Machine-learning estimates, not calculations

LaCuO3(10-14) on Re(10-11) by surrogate r2SCAN+rVV10 -> work of separation 4.39 J/m^2
LaPd3(111) on Er2O2Se(0001) by surrogate r2SCAN+rVV10 (remark: this method failed a lab check: work of separation) -> work of separation 1.21 J/m^2